Task: estimate the ML-r²SCAN+rVV10 with HSE06 band edges result for Rh on Cd's site in CsHoCdTe3 (space group Cmcm) (in the growth that favours it most) (remark: further charges may be stable).
Answer: formation energy at the VBM for charge state 0 1.0 eV

Q: What does ML-r²SCAN+rVV10 with HSE06 band edges give for the Al_{Ge} defect in La3CuGeSe7 (space group P63) (at the allowed chemical potentials that minimize its formation energy) (remark: further charges may be stable)?
A: The formation energy at the VBM for charge state 0 is 0.6 eV.

Q: What does ML-r²SCAN with HSE06 band edges give for the Al_{Mg} defect in monoclinic Ba2MgSi2O7 (at the allowed chemical potentials that minimize its formation energy) (remark: further charges may be stable)?
A: The formation energy at the VBM for charge state 0 is 1.5 eV.

Task: estimate the ML-r²SCAN with HSE06 band edges result for Li on Mg's site in Mg2HgS3 (space group Fdd2) (in the growth that favours it most) (remark: further charges may be stable).
Answer: formation energy at the VBM for charge state 0 1.1 eV

Task: estimate the ML-r²SCAN with HSE06 band edges result for the Sn_{Ac} defect in AcTaO4 (space group P63mc) (at the allowed chemical potentials that minimize its formation energy) (remark: further charges may be stable).
Answer: formation energy at the VBM for charge state 0 1.9 eV

Q: What does ML-r²SCAN with HSE06 band edges give for the C_{O} defect in Lu2ZrO5 (space group Cmcm) (at the allowed chemical potentials that minimize its formation energy) (remark: further charges may be stable)?
A: The formation energy at the VBM for charge state 0 is 4.1 eV.

Q: What does ML-r²SCAN+rVV10 with HSE06 band edges give for the V_{Cd} defect in Cd7Si8Ag14Te16Se14 (space group I-42d) (at the allowed chemical potentials that minimize its formation energy) (remark: further charges may be stable)?
A: The formation energy at the VBM for charge state 0 is 1.2 eV.

Task: estimate the ML-r²SCAN+rVV10 with HSE06 band edges result for Cu vacancy in CsCuSe (space group Cmcm) (in the growth that favours it most) (remark: further charges may be stable).
Answer: formation energy at the VBM for charge state 0 0.9 eV